Estimates for ideal, clean interfaces

Task: estimate the ML-estimated r²SCAN+rVV10 result for Ti(10-11) (P6$_3$/mmc) deposited on Ag$_2$SeO$_4$(001) (Fddd) (remark: this method failed a lab check: work of separation).
Answer: work of interfacial separation 6.9 J/m2

Task: estimate the ML-estimated r²SCAN+rVV10 result for Cr$_2$AlC(10-10) (P6$_3$/mmc) deposited on Ni$_2$In$_3$(01-11) (P-3m1).
Answer: work of interfacial separation 2 J/m2

Task: estimate the ML-estimated r²SCAN+rVV10 result for P4/nmm Ta2Se(001) on P63/mmc Cr2AlC(0001).
Answer: work of interfacial separation 1.9 J/m2

Task: estimate the ML-estimated r²SCAN+rVV10 result for ZrPtGe(100) (Pnma) deposited on CoAsS(100) (Pca2$_1$) (remark: this method failed a lab check: work of separation).
Answer: work of interfacial separation 3.1 J/m2

Q: What does ML-estimated r²SCAN+rVV10 give for V(110)/YSi(111) (remark: this method has passed no lab check, and failed one on pairs that react)?
A: The work of separation (WoS) is 3 J/m2.

Q: What does ML-estimated r²SCAN+rVV10 give for VB$_2$(10-12) (P6/mmm) deposited on Sr$_4$P$_2$O(001) (I4/mmm) (remark: this method failed a lab check: work of separation)?
A: The work of interfacial separation is 1.6 J/m2.

Q: What does ML-estimated r²SCAN+rVV10 give for Pt$_3$Sn(111)/NiGe(011) (remark: this method has passed no lab check, and failed one on pairs that react)?
A: The work of separation (WoS) is 2.6 J/m2.

Task: estimate the ML-estimated r²SCAN+rVV10 result for CoAl(100) (Pm-3m) deposited on Ca$_2$Ta$_2$O$_7$(100) (Fd-3m) (remark: this method failed a lab check: work of separation).
Answer: work of interfacial separation 1.4 J/m2